ML-r2SCAN+rVV10 and r2SCAN predicts that triclinic As1 Ga2 In1 S4 Zn1 [P1, triclinic] has a conduction-band Fröhlich electron–phonon coupling constant of 0.46. ML-r2SCAN meta-GGA gives Ag2ZrTeO6 [R-3] a conduction-band Fröhlich electron–phonon coupling constant of 1.60. ML-r2SCAN meta-GGA predicts that monoclinic Cd2 F4 O3 W1 [Cc, monoclinic] has a conduction-band Fröhlich electron–phonon coupling constant of 5.2. ML-r2SCAN meta-GGA predicts that Na3WO3F3 [R3] has a conduction-band Fröhlich electron–phonon coupling constant of 7.3. ML-r2SCAN meta-GGA predicts that tetragonal Ge1 Rb4 Te4 [P-42_1c, tetragonal] has a conduction-band Fröhlich electron–phonon coupling constant of 2.37. ML-r2SCAN meta-GGA predicts that rhombohedral F6 Pb1 Sr1 [R-3, rhombohedral] has a conduction-band Fröhlich electron–phonon coupling constant of 6.3. ML-r2SCAN meta-GGA gives RuSeO [R-3] a conduction-band Fröhlich electron–phonon coupling constant of 0.300. ML-r2SCAN meta-GGA gives rhombohedral Mg2 O6 Sb1 Sc1 [R3, rhombohedral] a conduction-band Fröhlich electron–phonon coupling constant of 1.76. ML-r2SCAN+rVV10 and r2SCAN predicts that tetragonal I4 Se1 Tl6 [P4/mnc, tetragonal] has a conduction-band Fröhlich electron–phonon coupling constant of 1.38. ML-r2SCAN meta-GGA predicts that SrMg(PO4)F [C2/c] has a conduction-band Fröhlich electron–phonon coupling constant of 3.59. ML-r2SCAN+rVV10 and r2SCAN predicts that rhombohedral La1 Rb1 S2 [R-3m, rhombohedral] has a conduction-band Fröhlich electron–phonon coupling constant of 2.38. ML-r2SCAN meta-GGA gives MgZrN2 [Pna21] a conduction-band Fröhlich electron–phonon coupling constant of 1.12. ML-r2SCAN meta-GGA predicts that hexagonal Al6 Ca4 O12 Te1 [P6_3mc, hexagonal] has a conduction-band Fröhlich electron–phonon coupling constant of 2.54. ML-r2SCAN meta-GGA predicts that BaTi2O5 [C2/m] has a conduction-band Fröhlich electron–phonon coupling constant of 3.08. ML-r2SCAN meta-GGA predicts that monoclinic Be1 Ge1 Li2 O4 [P2_1/c, monoclinic] has a conduction-band Fröhlich electron–phonon coupling constant of 1.68. ML-r2SCAN meta-GGA gives orthorhombic Ba1 In6 Te12 Zn2 [Cccm, orthorhombic] a conduction-band Fröhlich electron–phonon coupling constant of 0.84. ML-r2SCAN+rVV10 and r2SCAN gives tetragonal ordered AlSb0.5P0.5 [I-42d, tetragonal] a conduction-band Fröhlich electron–phonon coupling constant of 0.189. ML-r2SCAN meta-GGA predicts that monoclinic Ge1 Na2 O4 Sr1 [P2_1/c, monoclinic] has a conduction-band Fröhlich electron–phonon coupling constant of 2.71. ML-r2SCAN meta-GGA predicts that tetragonal O7 Se3 Si2 Sm4 [I4_1/amd, tetragonal] has a conduction-band Fröhlich electron–phonon coupling constant of 3.64. ML-r2SCAN+rVV10 and r2SCAN gives Sr4SeS3 [R-3m] a conduction-band Fröhlich electron–phonon coupling constant of 1.78. ML-r2SCAN+rVV10 and r2SCAN predicts that PbScS3 [R-3] has a conduction-band Fröhlich electron–phonon coupling constant of 1.24. ML-r2SCAN meta-GGA gives trigonal Ba3 Ga3 Hf2 Nb1 O14 [P321, trigonal] a conduction-band Fröhlich electron–phonon coupling constant of 4.2. ML-r2SCAN meta-GGA predicts that LiAs4Pd3 [P212121] has a conduction-band Fröhlich electron–phonon coupling constant of 0.223. ML-r2SCAN meta-GGA predicts that triclinic Ca4 Nb2 O9 [P1, triclinic] has a conduction-band Fröhlich electron–phonon coupling constant of 4.3. ML-r2SCAN meta-GGA gives trigonal Ag1 Cd1 Hg1 S5 Ta1 [P3m1, trigonal] a conduction-band Fröhlich electron–phonon coupling constant of 1.20. ML-r2SCAN+rVV10 and r2SCAN gives monoclinic Cd2 Cs2 Po2 S1 [C2/m, monoclinic] a conduction-band Fröhlich electron–phonon coupling constant of 0.98. ML-r2SCAN+rVV10 and r2SCAN predicts that orthorhombic Ag2 Ge1 S2 Se1 [Imm2, orthorhombic] has a conduction-band Fröhlich electron–phonon coupling constant of 0.230. ML-r2SCAN meta-GGA gives tetragonal Ba2 Br1 O3 Tl1 [P4/nmm, tetragonal] a conduction-band Fröhlich electron–phonon coupling constant of 2.32. ML-r2SCAN meta-GGA gives rhombohedral Mn2 Nb1 O6 Y1 [R3, rhombohedral] a conduction-band Fröhlich electron–phonon coupling constant of 3.9. ML-r2SCAN meta-GGA predicts that triclinic O12 Rh1 Ru1 S2 Sr3 [P1, triclinic] has a conduction-band Fröhlich electron–phonon coupling constant of 9.5. ML-r2SCAN meta-GGA gives orthorhombic Cu2 Mg1 Se2 Si1 Te2 [Fmm2, orthorhombic] a conduction-band Fröhlich electron–phonon coupling constant of 0.237. ML-r2SCAN meta-GGA predicts that rhombohedral O24 P6 Ra1 Sn4 [R-3, rhombohedral] has a conduction-band Fröhlich electron–phonon coupling constant of 2.67.